However they are worded, all statements below give machine-learned estimates of the named method's results, not calculations or measurements. Some random noise has been added.

For a system consisting of a vacancy of N next to vanadium on Al's site in wurtzite AlN (P63mc), the ML-DFT-HSE06 binding energy E_b for neutral pair from neutral constituents (> 0 is attractive) is 1.4 eV.
Going by ML-DFT-r2SCAN, the bulk-to-interface transfer energy (dopant energy at the best interface site minus that in the semiconductor) for the YIn$_3$ (relaxed from COD 1539399)/Si(110) heterointerface hosting a single S interstitial (remark: an idealized interface) should be -3.4 eV.
If you need the energy of segregation (dopant at the optimal interface site minus dopant in the semiconductor) for an interface between YGa$_2$ and SiGe(001) containing In occupying one Si site (remark: an idealized interface), ML-DFT-r2SCAN gives -0.8 eV.
We consider Al at an interstitial site sitting between the amorphous Y$_{0.8}$Sr$_{0.2}$O$_{1.4}$ film and the Si(001) surface (remark: an idealized interface; a learned potential made the glass), for which the ML-DFT-r2SCAN solute segregation energy (energy with the dopant at its preferred interface site less that with it in the semiconductor) is -1.40 eV.
Result for the TiN(001)/polar orthorhombic hafnia-structured ZrO$_2$(100) interface after the addition of an amount of Cl equivalent to 0.15 ML (remark: this method failed a lab check: a work of adhesion's change between two substrates), ML-r2SCAN+rVV10 level, relaxed adhesion energy (work per area to split the interface, minimized over which surface keeps the impurity): 0.9 J m-2.
ML-DFT-HSE06 puts the binding energy Eb (neutral pair from neutral constituents, positive means attraction) for a missing titanium atom complexed with sodium substituting for titanium in anatase (TiO2) at about -0.6 eV.
The value we adopt for the ML-DFT-HSE06 total vacancy-dopant binding energy of the dopant-decorated vacancy S2GeV in Si-I (remark: all defects neutral) is about 5.9 eV.
For reference, the ML-DFT-r2SCAN separation energy per unit area (after relaxation, impurity kept on the side that minimizes the energy) for the NiAl(110)/VC(001) stack with a sheet density of 9.1e14 N atoms per cm² between the layers (remark: not checked against measurements) is 1.1 J m-2.
The table lists the ML-DFT-r2SCAN impurity-modified work of separation for an overlayer of Ir(111) on PtCoO$_2$(01$\bar{1}$2) with Ti at 0.58 monolayer coverage at the buried interface (remark: not checked against measurements) as 4.1 J m-2.
This section concerns the (Auᵢ–Ptᵢ) defect complex in silicon-I, whose pair binding energy (neutral pair from neutral constituents, energy released on pairing) in ML-DFT-HSE06 is 1.2 eV.
The entry for a single Mn interstitial in the interfacial region of TaC/Ge(110) (remark: an idealized interface) records the ML-DFT-r2SCAN segregation energy (dopant energy at the best interface site minus that inside the semiconductor) as -3.68 eV.
This section concerns W(110) on MgO(001) with 6.8 atoms/nm² of Ti where the two meet (remark: not checked against measurements), whose relaxed separation work (lower of the values for leaving the impurity on the film or on the substrate) in ML-DFT-r2SCAN is 0.9 J m-2.
Checked the ML-r2SCAN+rVV10 interfacial work of separation for In(101) bonded to MoN(0001) with C at a coverage of 0.62 ML in between (remark: this method has passed no lab check, and failed one on pairs that react) and got 1.34 J m-2.
Next is an added Ti atom on top of the layer and the Re_W substitutional defect on neighbouring sites in single-layer WS$_2$, where ML-DFT-HSE06 puts the binding energy (neutral pair relative to its separate neutral parts, positive if bound) at 2.2 eV.
For Ca(Zn)–Mn(i) in ZnO, we find the ML-DFT-HSE06 association energy (neutral pair from neutral constituents, energy cost of separating the pair) to be 0.4 eV.
The table lists the ML-r2SCAN+rVV10 relaxed adhesion energy (work per area to split the interface, minimized over which surface keeps the impurity) for the Au(111)-on-YVO$_4$(100) interface carrying C at a dose of 9.0e14 cm^-2 (remark: this method failed a lab check: a work of adhesion's change between two substrates) as 0.42 J m-2.
For β-gallia-structured Al$_2$O$_3$(100) coated with RuAl(110), with Mg at 0.12 monolayer coverage at the boundary (remark: not checked against measurements), the relaxed work of separation (cost per unit area of detaching the film, with the impurity on the more favourable face) at the ML-DFT-r2SCAN level of theory is about 0.4 J m-2.
